Estimated by a model fitted to DFT

[ML-predicted r²SCAN+rVV10] Hf(0001) on AlN(11−20) (wurtzite structure) (remark: this method failed its lab check): ideal work of separation (W_sep) = 2.72 J/m^2
[ML-predicted r²SCAN+rVV10] Fd-3m LaMg2(111) on P63/mmc PtSb(10-10): separation work = 2.43 J/m^2